Surrogate-model predictions

[ML-r²SCAN+rVV10] Pnnm OsAs2(101) on Pnma TcP3(100): work of separation = 2.3 J/m2
[ML-r²SCAN+rVV10] D019 Ti₃Al(0001) with a hexagonal MoC(11-20) overlayer: work of separation = 5.63 J/m2
[ML-r²SCAN+rVV10] tetragonal SrO₂(001) with a cubic Mg₂Sn(111) overlayer: work of separation = 1.29 J/m2
[ML-r²SCAN+rVV10] orthorhombic YAlO₃(100) with a tetragonal CoSn₂(101) overlayer (remark: this method failed a lab check: work of separation): work of separation = 0.77 J/m2
[ML-r²SCAN+rVV10] K(110) on LaScO3(010) (orthorhombic perovskite structure) (remark: this method failed a lab check: a work of adhesion's change between two substrates): work of separation = 0.82 J/m2
[ML-r²SCAN+rVV10] tetragonal BiOI(001) with a tetragonal AgGaS₂(101) overlayer: work of separation = 0.25 J/m2
[ML-r²SCAN+rVV10] chalcopyrite-type ZnSnSb₂(110) with a cubic antiperovskite K₃OI(110) overlayer: work of separation = 0.33 J/m2
[ML-r²SCAN+rVV10] monoclinic Bi₂O₃(010) with a tetragonal Ti₅Se₄(110) overlayer (remark: this method failed a lab check: work of separation): work of separation = 0.95 J/m2
[ML-r²SCAN+rVV10] Pnnm CrB4(001) on R-3m CdCN2(01-12) (remark: this method failed a lab check: work of separation): work of separation = 1.77 J/m2
[ML-r²SCAN+rVV10] inverse perovskite K₃AuO(100) with a cubic LaNi₂(110) overlayer (remark: this method failed a lab check: work of separation): work of separation = 1.47 J/m2
[ML-r²SCAN+rVV10] orthorhombic InS(010) with a CsCl-type PrMg(100) overlayer (remark: this method failed a lab check: work of separation): work of separation = 2.89 J/m2
[ML-r²SCAN+rVV10] ζ-Fe2N-type W₂C(111) with a fcc Cu(111) overlayer: work of separation = 3.65 J/m2
[ML-r²SCAN+rVV10] CaFe2O4-type SrY₂O₄(100) with a trigonal Ni₂In₃(10-10) overlayer (remark: this method failed a lab check: work of separation): work of separation = 0.88 J/m2
[ML-r²SCAN+rVV10] cubic Cs₂PtCl₆(111) with a cubic CoAl(111) overlayer (remark: this method failed a lab check: work of separation): work of separation = 1.08 J/m2
[ML-r²SCAN+rVV10] cubic RuAl(110) with a tetragonal Nb₅Te₄(100) overlayer: work of separation = 1.24 J/m2
[ML-r²SCAN+rVV10] rhombohedral BaSiF₆(10-10) with a cubic Na₂Se(110) overlayer: work of separation = 0.49 J/m2